Estimates, from a fitted model

For each compound: ML-estimated bulk modulus [GPa]; ML-estimated Debye temperature [K]
Li2DyGaPt2Au: 110 223
gold(III) sulfide: 30.5 165
Sr2HoInO5: 111 371
NiH2SeO5 [C2/c]: 54 400
NaPO3IH3: 17.4 230
TaNbB2O8: 278 722
Ba2MgCl6 [P-3m1]: 32.8 226
cobalt(III) oxide: 236 619